Approximate values: calculated results with some random noise added.

Note that the approximate HSE transition level above valence band (0/-1) for a vacancy–Sn defect pair (VIn–SnIn) in CuAu-I ordered InGaAs2 (modeled as an ordered alloy) (remark: Sn_In–v_In can rearrange into a lower defect) is -0.36 eV.
Checked the approximate r²SCAN transition level above valence band (0/-1) for an O–W defect pair (O_i–W_Hf) in HfZrO4 (HZO) (Pc, modeled as an ordered alloy) and got 2.62 eV.
The transition level above valence band (-1/-3) for a vacancy–Ca defect pair (VGa–CaGa) in monoclinic gallium(III) oxide (remark: Ca_Ga–v_Ga(-3) may not be converged; Ca_Ga–v_Ga can rearrange into a lower defect), according to approximate PBE0, is about 2.84 eV.
For a Ti–Ge defect pair (TiSi–GeSi) in beta-silicon nitride (remark: Ge_Si–Ti_Si(-3) has rearranged away from the named sites; some electrons of Ge_Si–Ti_Si(-3) may be the host's own), we find the approximate PBE0 transition level above valence band (-1/-3) to be 5.0 eV.
Q: What is the approximate PBE0 transition level above valence band (-3/-6) for a H–Ti defect pair (H_i–Ti_Hf) in ferroelectric orthorhombic hafnia (remark: some electrons of Ti_Hf–H_i(-6) may be the host's own; Ti_Hf–H_i(-6) may not be converged)? A: 6.3 eV.
[approximate HSE] The transition level above valence band (+1/0) for a Li–Ga defect pair (Li_i–Ga_Si) in low quartz (silica) (remark: Ga_Si–Li_i can rearrange into a lower defect) is -0.03 eV.
In this work, the transition level above valence band (0/-1) for Cl at the C position (ClC) in 4H-silicon carbide at the approximate HSE level is 3.0 eV.
The approximate HSE prediction for the transition level above valence band (-2/-3) of a Zr–Ge defect pair (ZrAl–GeAl) in corundum (aluminum oxide) (remark: some electrons of Ge_Al–Zr_Al(-3) may be the host's own) is 7.53 eV.
